Machine-learning estimates, not calculations

fluorite CaF2, Si_Ca-O_i pair
functional: ML-predicted HSE06
remark: shallow levels aren't counted
thermodynamic charge transition level (-2/-4) from the valence band: 9.29 eV

alpha-Al2O3, Be on Al's site next to Ca on Al's site
functional: ML-predicted HSE06
remark: shallow levels aren't counted
charge transition level (+2/+1) below the conduction band minimum: 7.83 eV

zinc-blende GaP, substitutional Ta on the Ga sublattice next to a V_Ga vacancy
functional: surrogate HSE06
binding energy of the complex formed via Ta_Ga(+1) + v_Ga(-2) → Ta_Ga–v_Ga(-1): 1.83 eV

InGaAs2 (space group P-4m2), Ru on interstitial sites in charge state 0, ordered zinc-blende
functional: surrogate HSE06
migration enthalpy: 0.62 eV

GeO2 (space group P3121), H migration by the interstitial mechanism, α-quartz, charge -1
functional: ML-r2SCAN
activation energy for migration: 0.7 eV

rhombohedral perovskite LaAlO3, Ta substituting for Al with a single In atom replacing La as its nearest neighbour
functional: ML-HSE06
binding energy evaluated at the conduction band's bottom: 0.47 eV

HfO2, +3 state of Sc(i), monoclinic
functional: surrogate r2SCAN
migration enthalpy: 2.47 eV

IGZO (space group P2/m, monoclinic), B-on-Zn substitution adjacent to the vanadium interstitial, an ordered alloy
functional: ML-estimated hybrid DFT (HSE06)
remark: shallow levels aren't counted
trap depth Ec − Et (3+/4+): 1.51 eV

bixbyite indium oxide, complex formed by Mo incorporated on the In sublattice and a vanadium interstitial defect
functional: surrogate HSE06
pairing energy (positive = bound) for (Mo_{In}-vanadium_{i})^{•••} from Mo_{In}^{•} + vanadium_{i}^{••}: -0.49 eV

NiSi2 (space group Fm-3m), vacancy-assisted Lu on Si sites (with V_Si), fluorite-type
functional: ML-estimated r2SCAN
long-range migration barrier: 2.05 eV

alpha-quartz SiO2 (space group P3221), nearest-neighbour pair of B at a site normally held by Si and Fe occupying one Si site
functional: ML-HSE06
remark: shallow levels aren't counted
charge transition level (0/-1) below the conduction band minimum: 5.49 eV

4H-SiC, Ti at a site normally held by Si paired with one Zn atom in place of a host C atom at nearest-neighbour distance
functional: surrogate HSE06
fixed-charge binding energy (q = +2): 0.84 eV

SnO (space group P4/nmm), Br_O–V_O complex in charge state +3, tetragonal
functional: surrogate r2SCAN
rate-limiting migration barrier: 1.53 eV

β-Ga2O3, Ta at a Ga site paired with the O vacancy
functional: estimated HSE06
complex binding energy for total charge +1: -0.02 eV

hafnon, HfSiO4, one Y atom in place of a host Hf atom and Zr substituting for Hf on neighbouring sites
functional: ML-estimated HSE06
remark: shallow levels aren't counted
(-1/-2) level measured from the valence band maximum: 6.44 eV

rock-salt TiN, N-site Ba with an adjacent N vacancy
functional: estimated r2SCAN
diffusion barrier: 3.65 eV

hexagonal La2O3, P at an O site next to a Zr_La substitution
functional: estimated HSE06
fixed-charge binding energy (q = +4): 0.71 eV

Ag (space group Fm-3m), Pd on Ag moving with a neighbouring V_Ag, fcc
functional: estimated r2SCAN
migration barrier: 0.74 eV

bixbyite Y2O3, -1 state of diffusing N interstitials
functional: ML-predicted r2SCAN
hopping barrier for long-range diffusion: 1.45 eV

β-Si3N4, complex of a Hf atom occupying a Si site and Zn on the Si site
functional: ML-estimated HSE06
defect-pair binding energy for Hf_Si(0) + Zn_Si(-1) → Hf_Si–Zn_Si(-1): 0.24 eV

TiO2 (space group I41/amd), Mn migration by the interstitial mechanism, anatase, charge 0
functional: surrogate r2SCAN
migration barrier: 0.88 eV

wurtzite ZnO (space group P63mc), Al in place of one Zn atom next to a N interstitial
functional: ML-predicted HSE06
charge-conserving binding energy for Al_Zn(+1) + N_i(+1) → Al_Zn–N_i(+2): -0.53 eV

diamond, first-neighbour pair formed by an extra Mn atom between lattice sites and W at a site normally held by C
functional: ML-estimated HSE06
remark: shallow levels aren't counted
transition level above valence band (+2/+1): 2 eV

2H-MoS2 (space group P63/mmc), 1NN complex of Ta occupying one Mo site with the Mg-on-Mo substitution
functional: ML-estimated HSE06
binding energy (positive if they attract) (between neutral defects): 0.4 eV

w-AlN, Mn_Al substitution paired with interstitial O
functional: estimated HSE06
complex binding energy for total charge 0: 0.86 eV

fluorite CeO2, first-neighbour pair formed by Ti on the Ce sublattice and one Hf atom in place of a host Ce atom
functional: ML-HSE06
charge-conserving binding energy for Hf_Ce(+1) + Ti_Ce(+1) → Hf_Ce–Ti_Ce(+2): 0.35 eV

Si (space group Fd-3m), +1 state of Sn_Si–V_Si pair, diamond-cubic
functional: estimated HSE06
kinetic barrier to long-range diffusion: 1.71 eV

zinc-blende InP, nearest-neighbor pair of substitutional Zr on the In sublattice and a Ga atom occupying an In site
functional: ML-estimated HSE06
fixed-charge binding energy (q = +1): -0.01 eV

ZrSiO4, Ca(i) carrying total charge +2, zircon-type
functional: ML-estimated r2SCAN
kinetic barrier to long-range diffusion: 0.25 eV

BeO (space group P63mc), +2 state of Cu in interstitial configuration, wurtzite
functional: estimated r2SCAN
migration energy: 0.93 eV

zinc-blende GaAs (space group F-43m), C_i interstitial beside Se replacing an As atom
functional: ML-estimated HSE06
pair binding energy at total charge +1: 0.29 eV

orthorhombic YF3, Cu interstitial carrying total charge 0
functional: surrogate r2SCAN
migration barrier: 0.74 eV